According to ML-r²SCAN, Al1 Gd1 Pt1 (space group No. 62) has a spectral width of the indefinite-permittivity range of 0.000 eV.
At the ML-r²SCAN level, Al3 Se1 Sr1 (space group No. 63) shows a spectral width of the indefinite-permittivity range of 0.171 eV.
At the ML-r²SCAN level, Hf2 Pt9 W1 (space group No. 123) shows a spectral width of the indefinite-permittivity range of 0.000 eV.
According to ML-r²SCAN, In6 Ni6 Sc1 (space group No. 71) has a spectral width of the indefinite-permittivity range of 0.000 eV.
According to ML-r²SCAN, La3 S8 Sr3 Te4 (space group No. 156) has a spectral width of the indefinite-permittivity range of 1.194 eV.
At the ML-r²SCAN level, Al1 Au4 Cu2 Sr2 (space group No. 139) shows a spectral width of the indefinite-permittivity range of 0.000 eV.
At the ML-r²SCAN+rVV10 level, AlSnP14 (space group Pnma) shows a spectral width of the indefinite-permittivity range of 0.043 eV.
At the ML-r²SCAN level, Mg6 Ni2 Re3 Si5 Y10 (space group No. 123) shows a spectral width of the indefinite-permittivity range of 0.000 eV.
At the ML-r²SCAN+rVV10 level, Cu1 In1 Ti1 (space group No. 12) shows a spectral width of the indefinite-permittivity range of 0.000 eV.
According to ML-r²SCAN, Ni3Ag2Sc8 (space group Cmmm) has a spectral width of the indefinite-permittivity range of 0.000 eV.
At the ML-r²SCAN level, Au5 In3 Rb2 (space group No. 72) shows a spectral width of the indefinite-permittivity range of 0.000 eV.
At the ML-r²SCAN level, Ir6 Nb1 Zn5 (space group No. 71) shows a spectral width of the indefinite-permittivity range of 0.000 eV.
At the ML-r²SCAN level, Al5 Ge10 La5 Mn2 Ni3 (space group No. 119) shows a spectral width of the indefinite-permittivity range of 0.000 eV.
According to ML-r²SCAN, Sc2 Te3 Zn1 (space group No. 164) has a spectral width of the indefinite-permittivity range of 0.010 eV.
At the ML-r²SCAN level, Mg3 Pd14 Sb2 Sr1 Zn1 (space group No. 119) shows a spectral width of the indefinite-permittivity range of 0.000 eV.
At the ML-r²SCAN level, B2 Co1 Hf2 (space group No. 65) shows a spectral width of the indefinite-permittivity range of 0.000 eV.